Estimates, from a fitted model

For each compound: ML-estimated Young's modulus [GPa]; ML-estimated formation enthalpy [eV/atom]; ML-estimated highest optical phonon frequency [cm^-1]; ML-estimated melting point [K]; ML-estimated Debye temperature [K]
Al2Si2S7 = 44 -1.05 644 1126 314
Ta0.75V0.25C = 501 -0.68 711 3485 621
Cr3InN = 250 -0.23 593 1528 452
Co2.5Sn0.5Au2 = 140 0.05 227 1308 252
Ti2Al3 = 190 -0.43 353 1727 580
Sr3NaOs2O9 = 120 -2.19 799 1657 358
Ta0.1Fe0.9 = 220 -0.05 323 1685 410
BaPr2Al2O7 = 230 -3.60 730 1991 521
Mn0.5I0.5O0.97 = 55 -1.30 635 1164 234
Ti3S10 = 64 -1.20 558 1213 330
RbAlCo3 = 61 -0.02 368 1099 242
In1.72As0.26Te0.45S2.55 = 41 -0.59 373 1088 209
Au0.297Co0.033Fe0.22In0.45 = 90 -0.08 213 909 196
RbLu(WO4)2 = 100 -2.68 928 1543 292
Ni0.8Au0.2 = 180 0.00 263 1513 341
Fe6Si7Pd16 (Fm-3m) = 150 -0.50 329 1364 290
Pd0.6Cu0.4 = 140 -0.10 230 1423 297
Ti0.88W0.12C (Fm-3m) = 480 -0.90 707 3122 831
Nb1.85Sb0.15O5 = 160 -2.74 964 1716 453
PrRhS3 = 120 -1.45 356 1615 336
Sm1.2Al2SrRh0.8O7 = 220 -3.12 796 1894 526
Cd2Fe = 80 0.12 201 955 227
Os0.94Nb0.06C = 460 0.07 735 2337 475
KAg5 (P6/mmm) = 57 -0.04 179 1039 210
Te5Sn3 = 33 -0.24 151 808 147
SrGd2Al3AgS9 = 70 -1.69 481 1432 292
AlB3 = 280 -0.08 1074 1643 905
TbSnRh2 = 140 -0.89 204 1884 285
Cu2Ga0.06Ge0.94Se3 = 56 -0.31 285 986 240
Hf3AlCN = 300 -1.17 629 2695 429
Hf3Nb2C3Si2 = 310 -0.85 661 2650 434
B0.05Mo0.95 = 320 -0.04 347 2622 453